According to ML-DFT-HSE06, a N(Al) center in zinc-blende AlN (remark: further charges may be stable) has a transition level above valence band (0/-1) of 3.01 eV.
At the ML-r2SCAN with HSE06 band edges level, a Sb(Co) center in NbGa3Co2W2O16 (#149) (remark: further charges may be stable) shows a transition level above valence band (0/-1) of 3.30 eV.